| crystal | functional | remark | work of interfacial separation [J/m^2] |
|---|---|---|---|
| CsBr(110) [Pm-3m]/SiGe(110) [F-43m] junction | ML-r2SCAN+rVV10 | this method failed a lab check | 0.30 |
| Fe4N(111) [Pm-3m]/BaO2(001) [I4/mmm] junction | ML-r2SCAN+rVV10 | this method failed a lab check | 3.04 |
| V2AlC(0001) [P6_3/mmc]/ZrOS(110) [P2_13] junction | ML-r2SCAN+rVV10 | this method failed a lab check | 2.57 |
| R-3m KLaTe2(10-14) on P212121 As2O5(100) | ML-r2SCAN+rVV10 | this method failed a lab check | 1.35 |
| MnIr(110) [P4/mmm]/RbErO2(10-14) [R-3m] junction | ML-r2SCAN+rVV10 | this method failed a lab check | 1.27 |
| HfZrO4(101) [P-1] [baddeleyite (-101)]/BN(110) [F-43m] junction | ML-r2SCAN+rVV10 | this method failed a lab check | 1.74 |
| Sm2O2S(01-11) [P-3m1]/TiSe(10-10) [P6_3/mmc] junction | ML-r2SCAN+rVV10 | this method failed a lab check | 0.73 |
| ZnIn2Te4(100) [I-4]/Al(100) [Fm-3m] junction | ML-r2SCAN+rVV10 | this method failed a lab check | 0.75 |
| YSi2(001) [I4_1/amd]/BN(0001) [P6_3/mmc] junction | ML-r2SCAN+rVV10 | this method failed a lab check | 0.32 |
| Mo2C(010) [Pbcn]/NdNbO4(22-1) [C2/c] junction | ML-r2SCAN+rVV10 | this method failed a lab check | 2.15 |
| BaNb4O6(001) [P4/mmm]/SrO(100) [Fm-3m] junction | ML-r2SCAN+rVV10 | this method failed a lab check | 1.08 |
| In(101) [I4/mmm]/Nb3S4(10-10) [P6_3/m] junction | ML-r2SCAN+rVV10 | this method failed a lab check | 1.26 |
| ZnGeO3(0001) [R-3]/HfO2(100) [P4_2/nmc] junction | ML-r2SCAN+rVV10 | this method failed a lab check | 1.59 |
| Nb(110) [Im-3m]/Te(10-10) [P3_121] junction | ML-r2SCAN+rVV10 | this method failed a lab check | 2.92 |
| TmAu(111) [Pm-3m]/RbNdS2(0001) [R-3m] junction | ML-r2SCAN+rVV10 | this method failed a lab check | 0.35 |
| LiI(100) [Fm-3m]/TiGe2(010) [Fddd] junction | ML-r2SCAN+rVV10 | this method failed a lab check | 0.49 |